Rough figures, taken from calculations and perturbed at random

compound; space group; system; functional; migration energy in the (1 0 0) plane [eV]
monoclinic hafnium oxide; P21/c; Co_i diffusion, net charge 0, unpaired electrons: 1; approximate r²SCAN; 2.53